Machine-learning estimates, not calculations

Compound, Case, Theory, Remark, Result
AlAs (aluminum arsenide), zirconium replacing aluminum complexed with lithium replacing aluminum, ML-predicted HSE06, shallow levels aren't counted, E_CBM - E(0/-) 1.7 eV
α-beryllia, missing oxygen atom complexed with sulfur replacing oxygen, ML-estimated HSE06, -, pairing energy for S(O)^{0} + v(O)^{0} ⇌ (S(O)–v(O))^{0} (positive if bound) 0.47 eV